These calculated values have been blurred a little, so none is exact

## alpha-SnO (space group P4/nmm), substitutional N on the O site immediately neighbouring Ga at a site normally held by Sn
approximate HSE06 results
binding energy (positive if they attract) (Ga_Sn(-1) + N_O(-1) → Ga_Sn–N_O(-2)): 0.25 eV

## silicon, Pt on the Si sublattice next to a single Bi atom replacing Si
approximate HSE06 results
binding energy of the +1 complex: -0.17 eV

## wurtzite GaN (space group P63mc), 1NN complex of the C_Ga substitutional defect with one F atom in an interstitial position
approximate HSE06 results
remark: C_Ga–F_i can rearrange into a lower defect; F_i can rearrange into a lower defect
energy lowering upon pairing, C_Ga(+1) + F_i(-1) → C_Ga–F_i(0): 1.34 eV

## monoclinic ZrO2, F-on-O substitution adjacent to substitutional Ge on the Zr site
approximate HSE06 results
energy gain upon F_O(+1) + Ge_Zr(0) → F_O–Ge_Zr(+1): 0.41 eV

## zinc-blende GaAs, Cu_Ga-Te_As pair
approximate HSE06 results
complex binding energy, Cu_Ga(-1) + Te_As(+1) → Cu_Ga–Te_As(0): 0.5 eV

## wurtzite ZnO, Cu on Zn's site next to Li on Zn's site
approximate HSE06 results
remark: a level of Li_Zn(0) may be missing; Li_Zn probably holds its hole too weakly here
complex binding energy with E_F at the valence band's top: 0.27 eV

## wurtzite AlN, Si at a site normally held by Al in the first coordination shell of Zr at a site normally held by Al
approximate HSE06 results
remark: the host may rearrange around Si_Al–Zr_Al(-1)
pair binding energy at total charge -1: 1.62 eV

## β-Ga2O3, S atom occupying an O site next to Si at a Ga site
approximate HSE06 results
neutral binding energy: -0.28 eV

## α-Al2O3, Hf replacing an Al atom paired with N on the O site
approximate HSE06 results
pair binding energy (Hf_Al(-1) + N_O(-1) → Hf_Al–N_O(-2)): -0.17 eV

## monoclinic HfO2, Si_Hf-W_Hf pair
approximate HSE06 results
remark: some electrons of Si_Hf(-2) may be the host's own
complex binding energy, Si_Hf(-2) + W_Hf(-1) + e⁻ → Si_Hf–W_Hf(-4): -0.18 eV

## 2H-MoS2 (space group P63/mmc), complex of a C_S substitution and a Mo vacancy
approximate HSE06 results
remark: C_S–v_Mo can rearrange into a lower defect
equilibrium binding energy at the valence band's top: 2.9 eV

## rutile SnO2, first-neighbour pair formed by substitutional F on the O site and the Ga-on-Sn substitution
approximate HSE06 results
binding energy with the Fermi level at the conduction band's bottom: 0.38 eV

## HfZrO4 (space group Pc), 1NN complex of La at a site normally held by Zr with the La-on-Hf substitution, an ordered alloy
approximate HSE06 results
binding energy (positive if they attract) (between neutral defects): 0.67 eV

## C (space group Fd-3m), B occupying one C site as a nearest neighbour of the H_i defect
approximate HSE06 results
association energy for B_C(-1) + H_i(-1) → B_C–H_i(-2): -1.14 eV

## diamond-cubic Ge (space group Fd-3m), H atom at an interstitial site paired with an O_i interstitial
approximate HSE06 results
binding energy (Fermi level at mid-gap): 1.05 eV

## h-BN (space group P63/mmc), nearest-neighbor pair of a vacant B site and N substituting for B
approximate HSE06 results
remark: the host may rearrange around N_B–v_B(-3); N_B–v_B(-3) may not be converged; the host may rearrange around N_B(-1); v_B(-3) may not be converged; v_B can rearrange into a lower defect
pair binding energy for a Fermi level at the conduction band's bottom: 1.01 eV